Machine-learning estimates, not calculations

Crystal, Method, Remark, Result
Pnma dicobalt silicide (100) covered by Pm-3m Sr3SnO(100), surrogate r2SCAN+rVV10, -, work of interfacial separation 2.56 J m⁻²
Pnma Co2Si(100) on Fm-3m KI(100), surrogate r2SCAN+rVV10, this method failed a lab check: work of separation, work of interfacial separation 0.74 J m⁻²
P42/mnm molybdenum dioxide (101) covered by Pm-3m ScRh3(111), surrogate r2SCAN+rVV10, -, work of interfacial separation 3.11 J m⁻²
Fm-3m cobalt(110) covered by Pm-3n Nb3Au(100), surrogate r2SCAN+rVV10, -, work of interfacial separation 4.28 J m⁻²
Fm-3m sodium telluride (111) covered by P63/mmc cobalt(0001), surrogate r2SCAN+rVV10, this method failed a lab check: work of separation, work of interfacial separation 0.6 J m⁻²
Fm-3m LaSb(100) on I4/mmm Rb2HgO2(001), surrogate r2SCAN+rVV10, this method failed a lab check: work of separation, work of interfacial separation 0.2 J m⁻²
Im-3m chromium(100) covered by Fm-3m vanadium dihydride (111), surrogate r2SCAN+rVV10, -, work of interfacial separation 3.11 J m⁻²
Fm-3m silver bromide (100) covered by Pm-3m NbIr3(111), surrogate r2SCAN+rVV10, this method failed a lab check: work of separation, work of interfacial separation 1.51 J m⁻²
P-3m1 magnesium antimonide (0001) covered by P63mc beryllium oxide (10-10), surrogate r2SCAN+rVV10, -, work of interfacial separation 1.03 J m⁻²
Pm-3m SrTl(100) covered by I-4 trinickel phosphide (110), surrogate r2SCAN+rVV10, -, work of interfacial separation 2.14 J m⁻²
I4/mcm dicobalt boride (110) covered by Fm-3m palladium(111), surrogate r2SCAN+rVV10, -, work of interfacial separation 4.33 J m⁻²
Pm-3m ZrRh3(111) covered by P6/mmm tantalum diboride (0001), surrogate r2SCAN+rVV10, -, work of interfacial separation 5.53 J m⁻²
I4/mcm pentatungsten trisilicide (110) covered by Pm-3m TmAu(110), surrogate r2SCAN+rVV10, -, work of interfacial separation 3.2 J m⁻²
Pm-3m nickel monoaluminide (110) covered by P-6m2 tantalum nitride (11-20), surrogate r2SCAN+rVV10, -, work of interfacial separation 3.13 J m⁻²
I-42d magnesium silicon arsenide (100) covered by P-3m1 MgBe2N2(0001), surrogate r2SCAN+rVV10, -, work of interfacial separation 1.03 J m⁻²
Cmcm Sr3Sn2O7(100) covered by Fm-3m Co2MnAl(100), surrogate r2SCAN+rVV10, this method failed a lab check: work of separation, work of interfacial separation 1.45 J m⁻²
Fd-3m YRh2(111) covered by I4/mmm NbPd3(001), surrogate r2SCAN+rVV10, -, work of interfacial separation 3.78 J m⁻²
film of lead(001) on iridium oxide (110), surrogate r2SCAN+rVV10, "this method has passed no lab check, and failed one on pairs that react", work of separation (WoS) 1.75 J m⁻²
film of indium(101) on nickel disilicide (111), surrogate r2SCAN+rVV10, "this method has passed no lab check, and failed one on pairs that react", work of separation (WoS) 1.39 J m⁻²
R-3m Bi2Se3(0001) on Cmcm Gd3NbO7(100), surrogate r2SCAN+rVV10, -, work of interfacial separation 0.72 J m⁻²
P63/mmc titanium(0001) covered by P42/n Nb3Si(110), surrogate r2SCAN+rVV10, -, work of interfacial separation 4.42 J m⁻²
C2/c gadolinium niobate (110) covered by P63/mmc manganese arsenide (10-10), surrogate r2SCAN+rVV10, this method failed a lab check: work of separation, work of interfacial separation 0.61 J m⁻²
P-6m2 ZrTe(10-11) on Pnma BaBr2(001), surrogate r2SCAN+rVV10, this method failed a lab check: work of separation, work of interfacial separation 0.75 J m⁻²
P6/mmm titanium diboride (10-11) covered by R-3m molybdenum diboride (10-14), surrogate r2SCAN+rVV10, -, work of interfacial separation 3.19 J m⁻²